Surrogate-model predictions (not first-principles results):

According to ML-r2SCAN with hybrid band edges, amorphous B0.6Sr0.4O1.3 on 4H-SiC (remark: a learned potential made the glass; this method failed a lab check) has a ΔEc (B0.6Sr0.4O1.3 relative to 4H-SiC) of 1.09 eV.
According to ML-HSE06, the (010) surface of CsPO3 (C2221) (from the bulk band edges) has an E_vac − E_VBM of 7.12 eV.
According to ML-r²SCAN, ordered Zr1.5Ti0.5GePbO6 (P2/c, No. 13) has a conduction-band effective mass of 2.60 m_0.
According to ML-r2SCAN+rVV10, the Mo (110)/Sr2TiO4 (001) interface (remark: this method failed a lab check) has a reversible work per unit area to separate the interface into two free surfaces of 1.24 J/m^2.